Machine-learning estimates, not calculations

## ThSe (100) (Fm-3m)/LiH (100) (Fm-3m)
ML-predicted r2SCAN+rVV10 results
remark: this method failed a lab check: work of separation
work of separation per unit area: 0.34 J/m2

## Pm-3m TbMg(100) on Fm-3m PaAs(100)
ML-predicted r2SCAN+rVV10 results
work of separation per unit area: 2.3 J/m2

## CoSn (10-10) (P6/mmm)/Ru (10-10) (P6<sub>3</sub>/mmc)
ML-predicted r2SCAN+rVV10 results
work of separation per unit area: 4.64 J/m2

## CaIn<sub>2</sub>P<sub>2</sub> (0001) (P6<sub>3</sub>/mmc)/GaAs (111)B (F-43m)
ML-predicted r2SCAN+rVV10 results
work of separation per unit area: 1.65 J/m2

## Rh (110) (Fm-3m)/CrB<sub>4</sub> (101) (Pnnm)
ML-predicted r2SCAN+rVV10 results
work of separation per unit area: 4.15 J/m2

## Cmce CoGe2(201) on P63/mmc WS2(0001)
ML-predicted r2SCAN+rVV10 results
remark: this method failed a lab check: work of separation
work of separation per unit area: 0.57 J/m2

## LaCd (111) (Pm-3m)/In (110) (I4/mmm)
ML-predicted r2SCAN+rVV10 results
work of separation per unit area: 2.11 J/m2

## P63/mmc Ti2AlN(0001) on R-3m MgAl2Se4(0001)
ML-predicted r2SCAN+rVV10 results
remark: this method failed a lab check: work of separation
work of separation per unit area: 1.37 J/m2

## TmTl (111) (Pm-3m)/Ta<sub>2</sub>Te<sub>3</sub> (20-1) (C2/m)
ML-predicted r2SCAN+rVV10 results
work of separation per unit area: 1.36 J/m2

## Pt<sub>2</sub>Si<sub>3</sub> (0001) (P6<sub>3</sub>/mmc)/TbHg (111) (Pm-3m)
ML-predicted r2SCAN+rVV10 results
work of separation per unit area: 2.89 J/m2

## PdCu<sub>3</sub> (110) (Pm-3m)/ScAuSn (110) (F-43m)
ML-predicted r2SCAN+rVV10 results
remark: this method failed a lab check: work of separation
work of separation per unit area: 3.06 J/m2

## Pm-3m RuAl(110) on I4/mcm KInTe2(110)
ML-predicted r2SCAN+rVV10 results
remark: this method failed a lab check: work of separation
work of separation per unit area: 1.68 J/m2